KTa0.75Nb0.25O3/CaZr0.5Ti0.5O3 on Sr0.5Pb0.5TiO3(001) by an ML model of a dielectric-dependent hybrid with spin–orbit coupling (remark: this method failed a lab check) -> VBO (KTa$_{0.75}$Nb$_{0.25}$O$_{3}$ − CaZr$_{0.5}$Ti$_{0.5}$O$_{3}$) 0.07 eV
Li$_{6}$ZnS$_{4}$ (P4$_{2}$/nmc) by ML-r2SCAN -> clamped-ion permittivity ε$_{∞}$ computed with the r2SCAN functional 3.96